P6/mmm LaGa2(0001) on F-43m AlSb(110) / ML-r2SCAN+rVV10 with HSE06 band edges (remark: this method failed a lab check) / electron barrier 0.91 eV
tetragonal Nb3Si2(100)/trigonal BaMg2As2(0001) Schottky contact / ML-r2SCAN+rVV10 with HSE06 band edges (remark: this method failed a lab check) / electron barrier 0.31 eV
cubic LaSb(100)/monoclinic Al2O3(100) Schottky contact / ML-r2SCAN+rVV10 with HSE06 band edges (remark: this method failed a lab check) / electron barrier 2.11 eV
rhombohedral Bi(01-12)/monoclinic V2O5(001) Schottky contact / ML-r2SCAN+rVV10 with HSE06 band edges (remark: this method failed a lab check) / electron barrier 0.35 eV
hexagonal Ho(10-10)/rhombohedral KNdS2(10-14) Schottky contact / ML-r2SCAN+rVV10 with HSE06 band edges (remark: this method failed a lab check; 4f levels left out) / electron barrier 0.22 eV
Pnma Pt2Ge3(100) on F-43m SiGe(110) / ML-r2SCAN+rVV10 with HSE06 band edges (remark: this method failed a lab check) / electron barrier 0.88 eV
tetragonal TaAs(001)/orthorhombic RuGa2(010) Schottky contact / ML-r2SCAN+rVV10 with HSE06 band edges (remark: this method failed a lab check) / electron barrier 0.75 eV
fcc Cu(111)/monoclinic Cu2GeSe3(010) Schottky contact / ML-r2SCAN+rVV10 with HSE06 band edges (remark: this method failed a lab check) / electron barrier -0.07 eV
cubic TmAu(100)/hexagonal BN(0001) Schottky contact / ML-r2SCAN+rVV10 with HSE06 band edges (remark: this method failed a lab check; 4f levels left out) / electron barrier 1.43 eV
tetragonal MoSi2(110)/cubic CaS(100) Schottky contact / ML-r2SCAN+rVV10 with HSE06 band edges (remark: this method failed a lab check) / electron barrier 1.06 eV
hexagonal Nd(0001)/trigonal La2O2S(0001) Schottky contact / ML-r2SCAN+rVV10 with HSE06 band edges (remark: this method failed a lab check; 4f levels left out) / electron barrier 0.56 eV
TiSi2(111) [Fddd]/rhombohedral IrF3(0001) Schottky contact / ML-r2SCAN+rVV10 with HSE06 band edges (remark: this method failed a lab check) / electron barrier 1.75 eV